Estimated by a model fitted to DFT

diamond cubic silicon in Fd-3m, Au–Co complex (Au_{Si}–Co_{i}) by ML-estimated hybrid DFT (HSE06) => binding energy (positive if they attract) (Au_Si(0) + Co_i(+1) → Au_Si–Co_i(+1)) 0.65 eV
cubic indium oxide, Be–Li complex (Be_{In}–Li_{In}) by ML-predicted hybrid DFT (HSE06) => binding energy (positive if they attract) (between neutral defects) 1.35 eV
anatase titanium dioxide, As interstitial migration, q=-1 by ML-predicted DFT (r2SCAN) => migration barrier 1.25 eV
ferroelectric orthorhombic hafnium oxide, Li–F complex (Li_{Hf}–F_{i}) by surrogate hybrid DFT (HSE06) => binding energy (positive if they attract) (Li_Hf(-1) + F_i(-1) → Li_Hf–F_i(-2)) 1.47 eV
beta-Si3N4 in P63/m, C on Si's site next to interstitial Li by surrogate hybrid DFT (HSE06) => binding energy (positive if they attract) (between neutral defects) 2.87 eV
alpha-alumina, Fe–Co complex (Fe_{Al}–Co_{i}) by ML-predicted hybrid DFT (HSE06) => binding energy (positive if they attract) (Fe_Al(0) + Co_i(+2) → Fe_Al–Co_i(+2)) 0.33 eV
ceria (CeO2), C–F complex (C_{i}–F_{i}) by ML-predicted hybrid DFT (HSE06) => binding energy (positive if they attract) (C_i(+2) + F_i(-1) → C_i–F_i(+1)) 0.99 eV
zinc-blende ZnTe, Ru interstitial migration, q=+4 by ML-DFT (r2SCAN) => migration barrier 1.4 eV
beta-gallium oxide, N–Sr complex (N_{O}–Sr_{Ga}) by surrogate hybrid DFT (HSE06) (remark: shallow levels aren't counted) => transition level above valence band (+1/0) 2.06 eV
WC-type tantalum nitride, vacancy-mediated Cu diffusion on the N sublattice by ML-predicted DFT (r2SCAN) => migration barrier 4.44 eV
4H-silicon carbide, Cl–Te complex (Cl_{C}–Te_{Si}) by ML-hybrid DFT (HSE06) => binding energy (positive if they attract) (Fermi level at mid-gap) -0.33 eV
ordered crystalline IGZO, Sc interstitial migration, q=+1 by ML-predicted hybrid DFT (HSE06) => migration barrier 1.07 eV